Output of a DFT surrogate for materials that may not exist (not simulated directly)

- Cs$_2$LiLuF$_6$ (Fm$\bar{3}$m): ML-r²SCAN + spin-orbit coupling spin-splitting coefficient α$_{VB}$ 0.0000 eV Å
- Ba2Zn4SnSi3 (P4mm): ML-r2SCAN meta-GGA 11 component of the elastic stiffness tensor in Voigt notation 113 GPa